Surrogate-model predictions

Crystal & Case & Method & Pair binding energy (isolated defects minus complex) for Na$_{\mathrm{Hf}}^{3-}$ + O$_{\mathrm{i}}^{0}$ ⇌ (Na$_{\mathrm{Hf}}$–O$_{\mathrm{i}}$)$^{3-}$ [eV] \\
\hline
baddeleyite-type HfO$_2$ & sodium-oxygen pair (Na$_{\mathrm{Hf}}$–O$_{\mathrm{i}}$) & ML-HSE06 hybrid DFT & 0.77 \\